Machine-learning estimates for materials that may not exist (not first-principles results)

With an ML model of a dielectric-dependent hybrid + SOC, we obtain for a NaNbO3/LaGa0.5Sc0.5O3 heterostructure grown on BaSn0.5Ti0.5O3(001) (remark: this method failed a lab check) a band offset VBM(NaNbO3) − VBM(LaGa0.5Sc0.5O3) of 0.22 eV.
With ML-HSE06 + SOC, we obtain for In0.875Ga0.125As0.8125P0.1875/MgS0.1875Se0.8125 on Zn0.9375Mg0.0625Te(110) (remark: this method failed a lab check) a band offset CBM(MgS0.1875Se0.8125) − CBM(In0.875Ga0.125As0.8125P0.1875) of 1.15 eV.
With ML-HSE06 + SOC, we obtain for a ZnCdSe (Zn content 87.5%)/AlAs heterostructure grown on GaAs(001) (remark: this method failed a lab check) a band offset CBM(AlAs) − CBM(Zn0.875Cd0.125Se) of 0.27 eV.
Calculations on Ge2O5Ru4Se5 (space group Fm-3m) with ML-r²SCAN yield a formation enthalpy of -0.79 eV/atom.